Compound & Symmetry & Method & Predicted band gap [eV] \\
\hline
ZrCe2Ca3N6 & C2/m, #12 & ML-HSE06 & 2.18 \\
PoSnO4 & I41md, #109 & ML-HSE06 & 2.63 \\